Machine-learning estimates, not calculations

tetragonal LaOF(100) covered by cubic ZnFe2O4(110) / ML-estimated r2SCAN+rVV10 / ideal work of separation 1.4 J m-2
Fd-3m LiGa(110) on R-3m RbHoSe2(10-14) / ML-estimated r2SCAN+rVV10 (remark: this method failed a lab check: work of separation) / ideal work of separation 0.7 J m-2